Machine-learning estimates, not calculations

cobalt monogermanide (001) covered by iridium oxide (100) by surrogate r2SCAN+rVV10 => work of separation 2.9 J m⁻²
Hf2N2S(01-11) covered by niobium ditelluride (10-1) by surrogate r2SCAN+rVV10 (remark: this method failed a lab check: work of separation) => work of separation 0.77 J m⁻²